Surrogate-model predictions

With estimated r2SCAN+rVV10, we obtain for tetragonal Ta2Ni (110)/rhombohedral ZnTiO3 (0001) (remark: this method failed a lab check: work of separation) a work per unit area to separate the interface into two free surfaces of 3.62 J m-2.
Calculations on tetragonal PdHg (111)/cubic Ir3Ge7 (100) with estimated r2SCAN+rVV10 yield a work per unit area to separate the interface into two free surfaces of 2.4 J m-2.
With estimated r2SCAN+rVV10, we obtain for tetragonal Ba3In2O6 (001)/tetragonal ZnAl2Te4 (100) a work per unit area to separate the interface into two free surfaces of 0.27 J m-2.
Calculations on trigonal TiSe2 (0001)/rhombohedral Sb (0001) with estimated r2SCAN+rVV10 yield a work per unit area to separate the interface into two free surfaces of 0.36 J m-2.
Calculations on P63mc BeO(10-10) on I4/mcm TlInTe2(110) with estimated r2SCAN+rVV10 yield a work per unit area to separate the interface into two free surfaces of 0.33 J m-2.
With estimated r2SCAN+rVV10, we obtain for hexagonal AlN (11-20)/tetragonal Ba3SiO5 (001) a work per unit area to separate the interface into two free surfaces of 1.34 J m-2.
Calculations on cubic LiZn (111)/cubic Ca (111) with estimated r2SCAN+rVV10 yield a work per unit area to separate the interface into two free surfaces of 1.04 J m-2.
Calculations on P-6m2 LiPd(0001) on F-43m ScNiBi(110) with estimated r2SCAN+rVV10 (remark: this method failed a lab check: work of separation) yield a work per unit area to separate the interface into two free surfaces of 2.32 J m-2.
With estimated r2SCAN+rVV10, we obtain for Os (0001) bonded to matlockite-type BiOCl (001) (remark: this method failed a lab check: a work of adhesion's change between two substrates) a reversible work per unit area to separate the interface into two free surfaces of 0.46 J m-2.
Calculations on cubic LiF (100)/cubic CoAl2O4 (100) with estimated r2SCAN+rVV10 yield a work per unit area to separate the interface into two free surfaces of 0.8 J m-2.
With estimated r2SCAN+rVV10, we obtain for Fm-3m YH2(110) on R-3m Bi2Se3(0001) (remark: this method failed a lab check: work of separation) a work per unit area to separate the interface into two free surfaces of 1.12 J m-2.
With estimated r2SCAN+rVV10, we obtain for cubic HfRu (110)/tetragonal PdHg (101) a work per unit area to separate the interface into two free surfaces of 3.12 J m-2.
Calculations on F-43m BeTe(100) on I-4 Cu2ZnSnSe4(001) with estimated r2SCAN+rVV10 yield a work per unit area to separate the interface into two free surfaces of 1.77 J m-2.
With estimated r2SCAN+rVV10, we obtain for tetragonal Ba2ZnN2 (110)/cubic BaF2 (110) a work per unit area to separate the interface into two free surfaces of 0.51 J m-2.
Calculations on cubic HfIr3 (111)/orthorhombic InI (010) with estimated r2SCAN+rVV10 (remark: this method failed a lab check: work of separation) yield a work per unit area to separate the interface into two free surfaces of 1.71 J m-2.
With estimated r2SCAN+rVV10, we obtain for TaN (10-11) (P-62m)/orthorhombic CaMnO3 (010) (remark: this method failed a lab check: work of separation) a work per unit area to separate the interface into two free surfaces of 2.92 J m-2.
Calculations on TiSi2 (001) (Cmcm)/rhombohedral Bi4Te3 (10-11) with estimated r2SCAN+rVV10 (remark: this method failed a lab check: work of separation) yield a work per unit area to separate the interface into two free surfaces of 1.16 J m-2.
With estimated r2SCAN+rVV10, we obtain for F-43m InP(110) on I-42m Cu2CdGeTe4(001) a work per unit area to separate the interface into two free surfaces of 0.58 J m-2.
Calculations on cubic La (111)/cubic TlCl (110) with estimated r2SCAN+rVV10 (remark: this method failed a lab check: work of separation) yield a work per unit area to separate the interface into two free surfaces of 1.22 J m-2.
Calculations on R-3m NaInSe2(01-12) on P213 FeSi(110) with estimated r2SCAN+rVV10 yield a work per unit area to separate the interface into two free surfaces of 1.06 J m-2.
Calculations on Im-3m Nb(110) on P63/mmc LaSeF(10-10) with estimated r2SCAN+rVV10 (remark: this method failed a lab check: work of separation) yield a work per unit area to separate the interface into two free surfaces of 0.79 J m-2.
Calculations on cubic K (100)/orthorhombic Cr3C (011) with estimated r2SCAN+rVV10 yield a work per unit area to separate the interface into two free surfaces of 0.97 J m-2.
With estimated r2SCAN+rVV10, we obtain for Ga(010) on BN(0001) (layered boron nitride structure) (remark: this method failed its lab check) a reversible work per unit area to separate the interface into two free surfaces of 0.29 J m-2.
With estimated r2SCAN+rVV10, we obtain for cubic ScPt (111)/cubic Cu3Au (111) a work per unit area to separate the interface into two free surfaces of 2.89 J m-2.
Calculations on hexagonal CuS (0001)/hexagonal GaN (0001)A with estimated r2SCAN+rVV10 (remark: this method failed a lab check: work of separation) yield a work per unit area to separate the interface into two free surfaces of 1.95 J m-2.
With estimated r2SCAN+rVV10, we obtain for P4/mmm NbIr(100) on P-6m2 WN(0001) a work per unit area to separate the interface into two free surfaces of 6.09 J m-2.
Calculations on cubic TbMg (110)/cubic Y2O3 (110) with estimated r2SCAN+rVV10 (remark: this method failed a lab check: work of separation) yield a work per unit area to separate the interface into two free surfaces of 1.46 J m-2.
With estimated r2SCAN+rVV10, we obtain for cubic Pd3Sn (100)/hexagonal YCu5 (10-10) a work per unit area to separate the interface into two free surfaces of 3.77 J m-2.
With estimated r2SCAN+rVV10, we obtain for monoclinic LuNbO4 (22-1)/rhombohedral KPrS2 (0001) a work per unit area to separate the interface into two free surfaces of 0.4 J m-2.
With estimated r2SCAN+rVV10, we obtain for P63/mmc Ho(0001) on I4/mmm In(110) a work per unit area to separate the interface into two free surfaces of 2.32 J m-2.
Calculations on SiO2 (100) (I-42d)/orthorhombic ScAlO3 (100) with estimated r2SCAN+rVV10 yield a work per unit area to separate the interface into two free surfaces of 3.25 J m-2.
Calculations on hexagonal BaAg5 (10-10)/orthorhombic SiSe2 (110) with estimated r2SCAN+rVV10 (remark: this method failed a lab check: work of separation) yield a work per unit area to separate the interface into two free surfaces of 0.57 J m-2.